Machine-learning estimates, not calculations

Within ML-predicted r²SCAN+rVV10, a fcc Pd (100)/tetragonal CuInSe$_2$ (103) stack (remark: this method failed a lab check: work of separation) is found to have a work of interfacial separation of 2.4 J m-2. Pm-3m TbHg(100) on P4/nmm SrHBr(001) was studied in ML-predicted r²SCAN+rVV10 (remark: this method failed a lab check: work of separation), where its work of interfacial separation equals 0.55 J m-2. Within ML-predicted r²SCAN+rVV10, a tetragonal Ta$_2$Si (101)/hexagonal GaN (10-10) stack (remark: this method failed a lab check: work of separation) is found to have a work of interfacial separation of 2.49 J m-2. a hexagonal TaB$_2$ (0001)/cubic Laves phase HfMo$_2$ (110) stack was studied in ML-predicted r²SCAN+rVV10, where its work of interfacial separation equals 4.93 J m-2. Within ML-predicted r²SCAN+rVV10, Fm-3m Ir2P(100) on Im-3m Mo(110) is found to have a work of interfacial separation of 6.36 J m-2. Fm-3m CoSi2(110) on Pnma Sb2S3(101) was studied in ML-predicted r²SCAN+rVV10 (remark: this method failed a lab check: work of separation), where its work of interfacial separation equals 1.2 J m-2. Within ML-predicted r²SCAN+rVV10, a cubic Cu$_3$Au (111)/orthorhombic NbB (001) stack is found to have a work of interfacial separation of 3.51 J m-2. a NaCl-type TbTe (100)/orthorhombic Li$_2$PdO$_2$ (001) stack was studied in ML-predicted r²SCAN+rVV10 (remark: this method failed a lab check: work of separation), where its work of interfacial separation equals 0.76 J m-2. a tetragonal PaAs$_2$ (001)/cubic K$_2$Se (110) stack was studied in ML-predicted r²SCAN+rVV10 (remark: this method failed a lab check: work of separation), where its work of interfacial separation equals 0.52 J m-2. Pnma LaAsTe(001) on F-43m ZnSe(100) was studied in ML-predicted r²SCAN+rVV10, where its work of interfacial separation equals 0.83 J m-2. P63/mmc Ti3AlC2(0001) on P63/mmc Ti(10-11) was studied in ML-predicted r²SCAN+rVV10, where its work of interfacial separation equals 4.23 J m-2. a rhombohedral As (0001)/cubic FeNi$_3$ (111) stack was studied in ML-predicted r²SCAN+rVV10, where its work of interfacial separation equals 1.83 J m-2. I4/mcm V5Si3(101) on P6/mmm ThIr5(0001) was studied in ML-predicted r²SCAN+rVV10, where its work of interfacial separation equals 6.01 J m-2. a tetragonal Hf$_3$Si$_2$ (100)/fcc Pt (111) stack was studied in ML-predicted r²SCAN+rVV10, where its work of interfacial separation equals 5.59 J m-2. Within ML-predicted r²SCAN+rVV10, the Ir (111)–rock salt-structured NaCl (110) interface (remark: this method failed a lab check: a work of adhesion's change between two substrates) is found to have a work of separation (WoS) of 0.61 J m-2. the Ce (001)–GeO$_2$ (0001) (quartz type) interface was studied in ML-predicted r²SCAN+rVV10 (remark: this method failed a lab check: a work of adhesion's change between two substrates), where its work of separation (WoS) equals 1 J m-2.